Estimated by a model fitted to DFT

estimated hybrid DFT (HSE06) gives antisite As on the Ga sublattice adjacent to F on the As site (AsGa–FAs) in zinc-blende gallium(III) arsenide [F4̄3m] an E_bind ((As_Ga-F_As)⁰ formed from As_Ga⁰ + F_As⁰, energy released on pairing) of 2.06 eV.
ML-hybrid DFT (HSE06) predicts that Li on Ga's site next to a vacancy of Ga in zinc-blende GaP [F-43m] has an E_bind (neutral defects, energy released on pairing) of 1.35 eV.
ML-estimated hybrid DFT (HSE06) predicts that Ni on Al's site next to Sr on Al's site in θ-Al2O3 [C2/m] has an E_bind ((Ni_Al-Sr_Al)²⁻ formed from Ni_Al⁻ + Sr_Al⁻, energy released on pairing) of -0.26 eV.
ML-hybrid DFT (HSE06) gives S on the O site adjacent to an interstitial Mn atom (S_O–Mnᵢ) in orthorhombic hafnium dioxide [Pca2₁] (remark: shallow levels aren't counted) a transition level ε(8+/7+) measured down from the CBM of 5.36 eV.
ML-estimated hybrid DFT (HSE06) gives Cu on the Zr site adjacent to P on the Si site (CuZr–PSi) in zircon (ZrSiO₄) an E_bind ((Cu_Zr-P_Si)⁴⁻ formed from Cu_Zr³⁻ + P_Si⁻, energy released on pairing) of -0.05 eV.
surrogate hybrid DFT (HSE06) predicts that Cl on the O site adjacent to In on the Zr site (ClO–InZr) in monoclinic zirconium oxide [P2₁/c] has an E_bind ((Cl_O-In_Zr)²⁺ formed from Cl_O³⁺ + In_Zr⁻, energy released on pairing) of 1.27 eV.
ML-hybrid DFT (HSE06) predicts that Ga on the Sn site adjacent to Na on the Sn site (GaSn–NaSn) in rutile stannic oxide (remark: shallow levels aren't counted) has a transition level ε(+/0) measured from the VBM of 0.43 eV.
ML-predicted DFT (r2SCAN) predicts that interstitial Ti (Tiᵢ) diffusion in tetragonal stannous oxide [P4/nmm] (q = +2) has a migration barrier of 1.05 eV.
ML-predicted DFT (r2SCAN) gives interstitial vanadium diffusion in rhombohedral lithium tantalate [R3c] (q = +2) a migration barrier of 2.14 eV.
ML-hybrid DFT (HSE06) predicts that O on Ge's site next to interstitial O in zinc-blende SiGe [F-43m] (an ordered alloy) (remark: shallow levels aren't counted) has a transition level ε(2+/+) measured from the VBM of 0.24 eV.
surrogate DFT (r2SCAN) predicts that C-vacancy-assisted migration of C-site Ta in rock-salt titanium monocarbide [Fm3̄m] has a migration barrier of 4.93 eV.
ML-estimated hybrid DFT (HSE06) predicts that Sn on the Y site adjacent to an Y-site vacancy (SnY–VY) in C-type yttrium(III) oxide has an E_bind ((Sn_Y-V_Y)⁺ formed from Sn_Y⁺ + V_Y⁰, energy released on pairing) of 0.75 eV.